Estimated by a model fitted to DFT

Li$_2$CN$_2$(101)/triclinic HfZrO$_4$(101) [baddeleyite (-101)] interface / estimated r2SCAN+rVV10 / work of separation W$_{sep}$: 1.2 J/m²
TaB(010)/MgGeN$_2$(100) interface / estimated r2SCAN+rVV10 (remark: this method failed a lab check: work of separation) / work of separation W$_{sep}$: 3.5 J/m²
Pt$_2$B(0001)/SnSe$_2$(0001) interface / estimated r2SCAN+rVV10 (remark: this method failed a lab check: work of separation) / work of separation W$_{sep}$: 1.3 J/m²
ThRh$_3$(110)/Mg$_2$NF(001) interface / estimated r2SCAN+rVV10 (remark: this method failed a lab check: work of separation) / work of separation W$_{sep}$: 2.1 J/m²